These calculated values have been blurred a little, so none is exact

When interstitially diffusing S [0] in CdTe (zinc-blende) is calculated with approximate r2SCAN (remark: The final single points moved r2SCAN's barrier by +0.14 eV, so it depends on the k-points, or on which electronic state a run finds), the migration barrier (in all three dimensions) is 0.36 eV. We ran approximate r2SCAN on the +1 state of the Li interstitial in anatase TiO2 and found that its energy barrier for diffusion (excluding formation) (in all three dimensions) is 1.04 eV. When the interstitial Ag atom in charge state +1 in CaF2 (fluorite-type) is calculated with approximate r2SCAN (remark: r2SCAN's barrier changed by -0.33 eV from the smaller supercell to the larger, so it may not be converged in the cell's size), the migration enthalpy (in all three dimensions) is 1.93 eV.